Rough figures, taken from calculations and perturbed at random.

The approximate r2SCAN+rVV10 functional places the unrelaxed separation energy per unit area for the Mo(110)/1L-BiOBr junction at about 0.56 J/m².
When a-SiO2 with an Ir3Y overlayer (remark: a learned potential made the glass) is treated with approximate r2SCAN, the unrelaxed interfacial separation energy per unit area is 1.3 J/m².
In the approximate r2SCAN description of a-HfSiO4 with a crystalline Ir3Ag overlayer, with 2 O/nm² at the interface (remark: a learned potential made the glass), the unrelaxed interfacial separation energy per unit area is about 0.25 J/m².
[approximate r2SCAN] The unrelaxed interfacial separation energy per unit area for Pt3Ni on amorphous ZrO2 (remark: a learned potential made the glass) is about 2.01 J/m².
Approximate r2SCAN+rVV10 | the Au(111)/1L-PtTe2 junction | unrelaxed separation energy per unit area | 0.94 J/m²
